# Properties predicted by machine learning for known or invented materials

Calculations on the N_i defect in Al4TiO8 (C2/m, No. 12) with an ML model of the study of a defect (r2SCAN, against HSE06's band edges) (remark: further charges may be stable) yield a defect's formation energy in mid-gap, under the growth that favours it of 4.95 eV.
With ML-DFT-r2SCAN, we obtain for ZnBe2O3 (Pbcn, No. 60) a mean lattice thermal conductivity with one isotope of each element at 300 K by the Boltzmann equation in r2SCAN of 17.1 W/(m K).
With ML-r2SCAN+rVV10, we obtain for P-4m2 AlGaAs2(001) [zincblende (100)] on I4/mmm Ba2ZrO4(001) (remark: this method failed a lab check) a work of separation of 1.14 J/m².
With ML-r2SCAN+rVV10, we obtain for non-crystalline La66C7H27 (at.%, density 1.835 g/cm³) (remark: a learned potential made the glass) a formation energy of -0.30 eV/atom.